# Neural-network predictions for possibly hypothetical materials

formula	symmetry	theory	E_form [eV per atom]
Y6As2P3Se	#12	ML-r²SCAN	-1.94